Machine-learning estimates, not calculations

* diamond cubic Si [Fd-3m], 1NN complex of interstitial Cr with Cl substituting for Si: ML-HSE06 (remark: shallow levels aren't counted) +2/+1 level, VBM-referenced 0.16 eV
* quartz (SiO2) [P3221], Ge on Si's site next to interstitial C: ML-HSE06 binding energy (attraction positive) for Ge_Si(0) + C_i(-2) → Ge_Si–C_i(-2) 0.98 eV
* GaSb, Hf substituting Ga and migrating via a Ga vacancy in charge state +1, zinc-blende: ML-HSE06 diffusion barrier 1.98 eV
* zircon-type HfSiO4, single Fe interstitial directly beside substitutional Fe on the Si site: ML-estimated HSE06 defect-pair binding energy for Fe_Si(-1) + Fe_i(+2) → Fe_Si–Fe_i(+1) 1.79 eV
* cubic Y2O3, W on the Y sublattice next to a single F interstitial: ML-predicted HSE06 (remark: shallow levels aren't counted) energy of the 0/-1 transition above the valence band top 4.71 eV
* diamond-cubic carbon, vanadium interstitial migration, q=+3: ML-HSE migration barrier 2.56 eV
* SnO [P4/nmm], N migration by the interstitial mechanism, tetragonal, charge 0: ML-predicted r2SCAN hopping barrier for long-range diffusion 1.13 eV
* wurtzite ZnO, La_Zn substitution beside As replacing a Zn atom: ML-HSE06 stabilization energy of the pair in As_Zn(+1) + La_Zn(+1) → As_Zn–La_Zn(+2) -0.17 eV